compound  method  remark  barrier height ΦBn [eV]
ZrIr3 on β-Ga2O3(-201)  ML-r2SCAN with HSE06 band edges  this method failed a lab check  0.13
Y3Ge5/H-terminated diamond (100)  ML-r2SCAN with HSE06 band edges  this method failed a lab check  4.05
TiPt8/Cd2SeTe (001)  ML-r2SCAN with HSE06 band edges  this method failed a lab check  0.17
AuZn/germanium (100)  ML-r2SCAN with HSE06 band edges  this method failed a lab check  0.68
Pd2As/β-Ga2O3 (-201)  ML-r2SCAN with HSE06 band edges  this method failed a lab check  1.20
RhSb/SiGe (100)  ML-r2SCAN with HSE06 band edges  this method failed a lab check  0.79
Nb3Pt/gallium nitride (000-1)  ML-r2SCAN with HSE06 band edges  this method failed a lab check  0.92
ScAu/H-terminated diamond (110)  ML-r2SCAN with HSE06 band edges  this method failed a lab check  4.78
YCu5/3C-SiC (100)  ML-r2SCAN with HSE06 band edges  this method failed a lab check  0.47
ScRh/InGaP2 (001)  ML-r2SCAN with HSE06 band edges  this method failed a lab check  0.60
lithium/4H-SiC (000-1)  ML-r2SCAN with HSE06 band edges  this method failed a lab check  2.36
diruthenium phosphide/α-Ga2O3 (0001)  ML-r2SCAN with HSE06 band edges  this method failed a lab check  1.54
Pd2B/silicon (111)  ML-r2SCAN with HSE06 band edges  this method failed a lab check  0.61
ScNi2Ga on Ge(001)  ML-r2SCAN with HSE06 band edges  this method failed a lab check  0.29
rhodium monotelluride/zinc oxide (000-1)  ML-r2SCAN with HSE06 band edges  this method failed a lab check  1.40
calcium monosilicide/AlGaN2 (0001)  ML-r2SCAN with HSE06 band edges  this method failed a lab check  0.68
IrSn2/β-Ga2O3 (001)  ML-r2SCAN with HSE06 band edges  this method failed a lab check  0.93
Zr3Cu4Si2/6H-SiC (0001)  ML-r2SCAN with HSE06 band edges  this method failed a lab check  0.58
Ag3In/boron arsenide (001)  ML-r2SCAN with HSE06 band edges  this method failed a lab check  1.44
Zr5Si3/diamond (100)  ML-r2SCAN with HSE06 band edges  this method failed a lab check  3.98
Pd3Sn/silicon (110), with Pt segregated at the interface  ML-r2SCAN with HSE06 band edges  this method failed a lab check  0.66
Pt3In/gallium arsenide (100)  ML-r2SCAN with HSE06 band edges  this method failed a lab check  0.72
PdSn/InAlP2 (001)  ML-r2SCAN with HSE06 band edges  this method failed a lab check  1.22
PtCoO2 on O-terminated diamond(001)  ML-r2SCAN with HSE06 band edges  this method failed a lab check  3.08